# Output of a DFT surrogate for possibly hypothetical materials (not simulated directly)

ML-r2SCAN with HSE06 band edges predicts that CoSi/4H-SiC(0001) (remark: this method failed a lab check) has an n-type Schottky barrier height of 1.36 eV.
ML-r2SCAN with HSE06 band edges gives LaGa2 on InAlAs2(001) (remark: this method failed a lab check) an n-type Schottky barrier height of 0.21 eV.
ML-r2SCAN with HSE06 band edges predicts that LaH<sub>2</sub>/c-BN(110) (remark: this method failed a lab check) has an n-type Schottky barrier height of 2.18 eV.
ML-r2SCAN with HSE06 band edges gives ScAg<sub>4</sub>/AlN(10-10) (remark: this method failed a lab check) an n-type Schottky barrier height of 2.42 eV.
ML-r2SCAN with HSE06 band edges gives PdGa5 on Ge(001) (remark: this method failed a lab check) an n-type Schottky barrier height of 0.65 eV.
ML-r2SCAN with HSE06 band edges predicts that HfC on AlN(0001) (remark: this method failed a lab check) has an n-type Schottky barrier height of 3.22 eV.
ML-r2SCAN with HSE06 band edges predicts that Ni<sub>3</sub>Sn<sub>4</sub>/c-BN(001) (remark: this method failed a lab check) has an n-type Schottky barrier height of 3.33 eV.
ML-r2SCAN with HSE06 band edges predicts that La<sub>2</sub>Sn<sub>5</sub>/InAlP<sub>2</sub>(110) (remark: this method failed a lab check) has an n-type Schottky barrier height of 1.12 eV.
ML-r2SCAN with HSE06 band edges gives Zr2Rh on ZnTe(001) (remark: this method failed a lab check) an n-type Schottky barrier height of 1.14 eV.
ML-r2SCAN with HSE06 band edges predicts that Ta<sub>5</sub>Si<sub>3</sub>/ZnO(000-1) (remark: this method failed a lab check) has an n-type Schottky barrier height of 0.02 eV.
ML-r2SCAN with HSE06 band edges predicts that Zr<sub>2</sub>Si/CdZnTe<sub>2</sub>(110) (remark: this method failed a lab check) has an n-type Schottky barrier height of 0.43 eV.
ML-r2SCAN with HSE06 band edges gives Cr<sub>3</sub>Si/O-terminated diamond(111) (remark: this method failed a lab check) an n-type Schottky barrier height of 2.87 eV.
ML-r2SCAN with HSE06 band edges gives GdB<sub>2</sub>/AlGaN<sub>2</sub>(0001) (remark: this method failed a lab check; 4f levels left out) an n-type Schottky barrier height of 0.99 eV.
ML-r2SCAN with HSE06 band edges predicts that Ni<sub>2</sub>Ga<sub>3</sub>/ZnTe(001) (remark: this method failed a lab check) has an n-type Schottky barrier height of 1.17 eV.
ML-r2SCAN with HSE06 band edges predicts that La<sub>5</sub>Si<sub>3</sub>/4H-SiC(0001) (remark: this method failed a lab check) has an n-type Schottky barrier height of 1.06 eV.
ML-r2SCAN with HSE06 band edges gives PdAs2 on AlGaN2(0001) (remark: this method failed a lab check) an n-type Schottky barrier height of 1.46 eV.